Surrogate-model predictions

ML-predicted r²SCAN+rVV10 run on film of Ta2C (0001) on Pt3Ge (101) finished: work of separation = 5.39 J/m²
ML-predicted r²SCAN+rVV10 run on film of Au (111) on Ta3AlC2 (0001) finished: work of separation = 3.94 J/m²